Estimated by a model fitted to DFT

| crystal | theory | remark | work of separation [J/m²] |
|---|---|---|---|
| C2/m TaTe2(20-1) on Fdd2 PdF4(010) | surrogate r2SCAN+rVV10 | this method failed a lab check: work of separation | 1.06 |
| LaPt2 (110) [Fd-3m] on top of AlGaN2 (100) [Pmc21] [wurtzite (11-20)] | surrogate r2SCAN+rVV10 | this method failed a lab check: work of separation | 2.15 |
| Hf (0001)–ZrC (001) interface | surrogate r2SCAN+rVV10 | this method has passed no lab check, and failed one on pairs that react | 3.16 |
| MgSe (100) [Fm-3m] on top of BaZrO3 (100) [Pm-3m] | surrogate r2SCAN+rVV10 | - | 0.68 |